Formula & Method & Remark & Valence band offset E$_{v}$(first layer) − E$_{v}$(second layer) [eV] \\
\hline
Hg0.3125Zn0.5625Cd0.125S/Ge on GaAs(110) & ML-HSE06 + spin-orbit coupling & this method failed a lab check & -1.66 \\
In$_{0.875}$Ga$_{0.125}$As–Zn$_{0.125}$Cd$_{0.6875}$Mg$_{0.1875}$Se heterointerface, strained to InP (001) & ML-HSE06 + spin-orbit coupling & this method failed a lab check & 1.02 \\
GaAs$_{0.5}$P$_{0.4375}$Sb$_{0.0625}$–Zn$_{0.375}$Mg$_{0.625}$S$_{0.5625}$Te$_{0.4375}$ heterointerface, strained to GaAs (001) & ML-HSE06 + spin-orbit coupling & this method failed a lab check & 0.56 \\
AlSb–Cd$_{0.5}$Mg$_{0.5}$Te heterointerface, strained to CdTe (001) & ML-HSE06 + spin-orbit coupling & this method failed a lab check & 0.87 \\